## Sn3Mn3EuCa9O7 [#25]
ML-r²SCAN results
resistivity times mean free path: 109 ×10⁻¹⁶ Ω m²

## CuYAsO [#129]
ML-r²SCAN results
resistivity times mean free path: 19.2 ×10⁻¹⁶ Ω m²

## Os2V4Nb3 [#164]
ML-r²SCAN results
resistivity times mean free path: 12.2 ×10⁻¹⁶ Ω m²

## Zn4Au3Fe [#123]
ML-r²SCAN results
resistivity times mean free path: 11.8 ×10⁻¹⁶ Ω m²

## AuCuBa6 [#148]
ML-r²SCAN results
resistivity times mean free path: 47.9 ×10⁻¹⁶ Ω m²

## SnMnZn2Ca [#119]
ML-r²SCAN results
resistivity times mean free path: 25.2 ×10⁻¹⁶ Ω m²

## Mg3Pd4Al4 [Immm]
ML-r²SCAN results
resistivity times mean free path: 14.4 ×10⁻¹⁶ Ω m²

## FeNb4P [#97]
ML-r²SCAN results
resistivity times mean free path: 23.7 ×10⁻¹⁶ Ω m²

## GaSnCoMn [#216]
ML-r²SCAN results
resistivity times mean free path: 14.9 ×10⁻¹⁶ Ω m²

## CoSeS [#198]
ML-r²SCAN results
resistivity times mean free path: 34.7 ×10⁻¹⁶ Ω m²

## Rh5CoFe2Zr3Y2 [#156]
ML-r²SCAN results
resistivity times mean free path: 25.8 ×10⁻¹⁶ Ω m²

## Ni9Cu18Fe3Ga4Zn2 [#166]
ML-r²SCAN results
resistivity times mean free path: 11.4 ×10⁻¹⁶ Ω m²